Q: What does ML-DFT-HSE06 give for TiAu₂Cu₂S₄ [No. 132]?
A: The electronic contribution to the dielectric constant is 6.6.